Estimates, from a fitted model

For each compound: ML-estimated average volume per atom [Å³]; ML-estimated thermal conductivity κ [W/(m K)]; ML-estimated Debye temperature [kelvins]; ML-estimated incompressibility [GPa]; ML-estimated linear thermal expansion coefficient [10⁻⁶/K]
GdGaCu2 16.88, 18, 243, 90, 16.8
Pd$_{3}$CN$_{3}$SO$_{6}$ 14.53, 3.2, 221, 24.0, 17.5
Ta6S0.8Se0.2 17.51, 1.9, 251, 213, 7.1
Sr$_{2}$LaTaO$_{6}$ 14.90, 1.8, 383, 130, 8.5
KCeCdS$_{3}$ 27.1, 1.4, 229, 33.7, 15.5
Na$_{3}$Sb$_{6}$N$_{11}$ 16.17, 5.0, 295, 47.8, 16.8
BaAs$_{4}$P$_{2}$S$_{14}$ 25.2, 1.2, 207, 16.6, 19.5
Sn7H6NiSb4 (space group C2/c) 21.0, 8, 199, 35.3, 16.6
AsH$_{10}$SN$_{3}$O$_{2}$ 9.74, 1.3, 302, 15.1, 26.3
NaMnTeH$_{2}$CO$_{6}$ 11.85, 1.2, 327, 46.3, 20.2
H$_{3}$C$_{6}$Se$_{2}$O$_{2}$N$_{3}$Cl 13.52, 2.0, 225, 11.8, 24.8
Sr5TeP2SN8 17.18, 1.7, 351, 75, 13.0
RbAs$_{2}$H$_{4}$PtO$_{9}$ 12.68, 1.7, 274, 32.8, 21.9
Ga$_{2}$SnF$_{6}$O 13.30, 1.4, 297, 49.2, 15.4
LaErRh 25.4, 5.8, 159, 63, 12.4
BaH12C4N2Cl4F4 12.62, 1.0, 225, 11.9, 30.8